Neural-network predictions for real and hypothetical materials (not first-principles results)

1. SiC4N4H10 (P2_1): ML-r2SCAN meta-GGA hole mass 5.4 m_e
2. rhombohedral La4Ti3O12(10-14)/olivine-type Ca2GeO4(100) interface: ML-r²SCAN+rVV10 with HSE06 band edges valence offset (film less substrate) 0.75 eV
3. PbHfO3/Ba0.5Sr0.5HfO3 on K0.5Ag0.5NbO3(001): an ML model of a dielectric-dependent hybrid + spin-orbit coupling (remark: this method failed a lab check) hole barrier from the first layer into the second 1.16 eV
4. Al4Y2Sr6O15 (C2), Mg substituting for Y (Mg_{Y}): ML-r²SCAN with HSE06 band edges (remark: further charges may be stable) transition level above valence band (0/-1) 1.35 eV
5. Fe7Al2Ti12 (R-3m): ML-r2SCAN meta-GGA plasma frequency 2.01 eV
6. Ni alloyed with Tl (T = 600 K): ML-r2SCAN meta-GGA free energy of segregation to grain boundaries -0.98 eV
7. Cu (Fm-3m), dilute-limit Mo incorporation: ML-r2SCAN meta-GGA heat of solution from its element 2.04 eV
8. AlxGa1−xSb (x = 0.25)/Al0.3125Ga0.6875As0.0625Sb0.9375 heterostructure grown on GaSb(001): ML-HSE06 + spin-orbit coupling (remark: this method failed a lab check) hole barrier from the first layer into the second 0.05 eV
9. amorphous 45SiO2-44ZnO-11WO3 (mol%): ML-r2SCAN meta-GGA (remark: a learned potential made the glass) static dielectric constant 7.5
10. film of cubic CaTe(100) on trigonal Hf2N2S(0001): ML-r²SCAN+rVV10 (remark: this method failed a lab check) work of separation 0.60 J/m²
11. C15 YNi2(111)/TiO2(110) (P4_2/mnm) stack: ML-r²SCAN+rVV10 with HSE06 band edges (remark: this method failed a lab check) electron barrier 0.31 eV
12. rock-salt MgO, O interstitial migration, path: the easiest: ML-HSE06 on a learned potential's paths migration barrier 0.87 eV